Compound, Space group, Case, Theory, Result
orthorhombic LaMg₂Pd(1 0 0), "Cmcm, orthorhombic", -, ML-RPBE, E_ads(H) from RPBE -0.60 eV
AcNi2As2, P4/nmm, (001) surface, ML-RPBE, E_ads(H) from RPBE -0.25 eV
hexagonal Ag₄GdInSnZn₄(101̄0), "P6₃/mmc, hexagonal", -, ML-RPBE, E_ads(C) from RPBE 3.44 eV
triclinic As₂MoS(1 0 3), "P1̄, triclinic", -, ML-RPBE, RPBE adsorption energy of CO -0.45 eV